Estimated by a model fitted to DFT

Q: What does surrogate HSE06 give for a complex of an extra, interstitial chromium atom and a hydrogen interstitial in ferroelectric orthorhombic HfO2 (remark: shallow levels aren't counted)?
A: The +1/0 level, VBM-referenced is 3.81 eV.

Q: What does ML-HSE06 give for the 1NN complex of one Y atom in place of a host Al atom with one Sn atom in place of a host Al atom in corundum (Al2O3) (remark: shallow levels aren't counted)?
A: The thermodynamic -2/-3 level above the valence band is 8.1 eV.